Estimated by a model fitted to DFT

Compound, Symmetry, System, Theory, Remark, Transition level ε(-/2-) measured down from the CBM [eV]
monoclinic ZrO2, P21/c, Sr on Zr's site next to interstitial Ni, ML-predicted hybrid DFT (HSE06), shallow levels aren't counted, 1.63